# Predictions of a model fitted to DFT

Crystal, Symmetry, Method, Spin-splitting parameter α of the conduction band [eV Å]
CeTiBrCl2, "C2/m, no. 12", ML-r2SCAN + SOC, 0.0000
BaLu4O7, C2/c, ML-r2SCAN + SOC, 0.0000
Sr12Ta2V4O27, P-4m2, ML-r2SCAN + SOC, 0.0057
Rb2Zn8Sb4AsP, "P1, no. 1", ML-r2SCAN + SOC, 0.1703
Ag2TiF6, "P42/mnm, no. 136", ML-r2SCAN + SOC, 0.0000
C2H10Cl2N2Mn, P4/mnc, ML-r2SCAN + SOC, 0.0000
Rb7NaBi8As8, "Pmn21, no. 31", ML-r2SCAN + SOC, 0.4475
Cs2SrTeSe, "P21/m, no. 11", ML-r2SCAN + SOC, 0.0000